# ML estimates for known or invented materials (not first-principles results)

Calculations on SrHgSnS4 in #40 with ML-PBEsol+U yield a largest shear thickness coupling k2 of 2.1 %.
Calculations on SnTaWO6 in #102 with ML-r2SCAN+U and HSE06 yield a largest shear thickness coupling k2 of 0.9 %.